Compound & Method & Interface energy [J/m²] \\
\hline
Zr$_{3}$Ga$_{2}$ on an AlGaAs$_{2}$(001) substrate & ML-r²SCAN & -0.06 \\
RhGe on a ZnTe(110) substrate & ML-r²SCAN & 1.10 \\
Zr$_{2}$Ga on an α-Ga$_{2}$O$_{3}$(0001) substrate & ML-r²SCAN & -3.45 \\
TiNi$_{3}$ on a Si(110) substrate & ML-r²SCAN & 0.33 \\
Lu3Si5 on BeTe(110) & ML-r²SCAN & -0.02 \\
Ti$_{2}$Ga on an AlN(000-1) substrate & ML-r²SCAN & 1.72 \\
Ni$_{3}$Ge on an InGaP$_{2}$(001) substrate & ML-r²SCAN & 0.65 \\
Sc$_{5}$Si$_{3}$ on a CdSe(0001) substrate & ML-r²SCAN & -1.22 \\
Er2Pt on AlGaN2(000-1) & ML-r²SCAN & -0.04 \\
IrO$_{2}$ on an AlN(0001) substrate & ML-r²SCAN & -4.13 \\
Ag$_{3}$Sb on an AlGaN$_{2}$(000-1) substrate & ML-r²SCAN & 1.88 \\
Be5Au on SiGe(110) & ML-r²SCAN & 0.98 \\
ScRh on an α-Ga$_{2}$O$_{3}$(11-20) substrate & ML-r²SCAN & -3.38 \\
LaSi on a c-BN(001) substrate & ML-r²SCAN & 3.00 \\
CrP$_{2}$ on a SiGe(100) substrate & ML-r²SCAN & 1.28 \\
TaB$_{2}$ on a Si(110) substrate, with interfacial Er & ML-r²SCAN & 0.52 \\
MoIr on a BeTe(001) substrate & ML-r²SCAN & 1.61 \\
Pt3Pb on InAlP2(001) & ML-r²SCAN & -0.55 \\
RhGe on an InAlAs$_{2}$(110) substrate & ML-r²SCAN & 0.81 \\
PdSb on a GaN(0001) substrate & ML-r²SCAN & 1.52 \\
Hf$_{5}$Si$_{3}$ on a 4H-SiC(000-1) substrate & ML-r²SCAN & 1.82 \\
PtTe$_{2}$ on a SiGe(100) substrate & ML-r²SCAN & 0.51 \\
AuSb$_{2}$ on a ZnO(0001) substrate & ML-r²SCAN & 1.11 \\
CaGa on an InP(110) substrate & ML-r²SCAN & -0.82 \\
ZrGa on ZnO(10-10) & ML-r²SCAN & -1.49 \\
HfSi$_{2}$ on a diamond(100) substrate & ML-r²SCAN & 3.18 \\
Au$_{3}$Zn on a ZnO(000-1) substrate & ML-r²SCAN & 0.75 \\
HfCo$_{2}$ on a GaN(0001) substrate & ML-r²SCAN & 0.22 \\
Co$_{2}$Si on a β-Ga$_{2}$O$_{3}$(001) substrate & ML-r²SCAN & 1.95 \\
PtCoO$_{2}$ on a CdTe(110) substrate & ML-r²SCAN & -1.02 \\
RuO2 on InGaP2(001) & ML-r²SCAN & -2.03 \\
PtPb$_{4}$ on an InAlAs$_{2}$(001) substrate & ML-r²SCAN & 0.64 \\